formula & symmetry & system & functional & remark & result \\
\hline
Ni (111) coating on β-gallia-type Ga$_2$O$_3$ (100) & - & - & ML-r²SCAN+rVV10 & this method failed a lab check & work of adhesion (limited to the metal's work of cohesion) 1.05 J/m^2 \\
AmOBr$_3$ & C2/m, #12 & - & ML-r²SCAN+rVV10 & - & modulus of elasticity 26.0 GPa \\
U3Co8Ni5 & P4/mmm & - & ML-DFT (r2SCAN) & - & interband ε$_2$ at 0.75 eV 55 \\
monoclinic Cu$_6$Sn$_5$ (100) on an orthorhombic YBO$_3$ (100) substrate & - & - & ML-r²SCAN+rVV10 & - & minimum atom–atom distance between film and substrate 2.01 Å \\
AlBeAcGeH$_4$ & P312, #149 & - & ML-r²SCAN + spin-orbit coupling & - & r2SCAN+SOC band gap 1.17 eV \\
CaY2SnO6 & R-3 & at 300 K & ML-DFT (r2SCAN) & - & wave-like tunneling share of κ$_L$ in percent 7.9 \\
BiNb$_4$C$_2$P & P$\bar{6}$m2, #187 & - & ML-DFT (r2SCAN) & probably metallic, and in good metals electrons carry most of the heat & amorphous limit of the lattice thermal conductivity 1.13 W/m-K \\
Pb$_2$Ba$_4$Cs$_9$F$_{21}$ & I4/mmm, #139 & - & ML-DFT (r2SCAN) & - & shear sound velocity 1.62 km s⁻¹ \\